Estimates for ideal, clean interfaces

We ran ML-r2SCAN+rVV10 on rhombohedral PdCoO2(0001) with a tetragonal Sn(100) overlayer and found that its interface separation energy is 3.82 J/m². We ran ML-r2SCAN+rVV10 on orthorhombic MgGeN2(010) with an orthorhombic InVO4(011) overlayer and found that its interface separation energy is 1.51 J/m². When orthorhombic In4Te3(010) with a cubic TbTe(100) overlayer is calculated with ML-r2SCAN+rVV10 (remark: this method failed a lab check: work of separation), the interface separation energy is 0.48 J/m². When tetragonal FeNi(001) with a rhombohedral Ni3Se2(01-12) overlayer is calculated with ML-r2SCAN+rVV10, the interface separation energy is 2.84 J/m². When Cmce CoGe2(110) on Cmc21 BaZnF4(010) is calculated with ML-r2SCAN+rVV10 (remark: this method failed a lab check: work of separation), the interface separation energy is 0.55 J/m². We ran ML-r2SCAN+rVV10 on Pnma CoB(110) on Fm-3m Fe3Al(100) and found that its interface separation energy is 4.97 J/m². We ran ML-r2SCAN+rVV10 on trigonal Hf2N2S(01-11) with a cubic RbBr(110) overlayer and found that its interface separation energy is 0.33 J/m². When hexagonal MoSe2(0001) with a tetragonal MnPt(001) overlayer is calculated with ML-r2SCAN+rVV10 (remark: this method failed a lab check: work of separation), the interface separation energy is 1.22 J/m².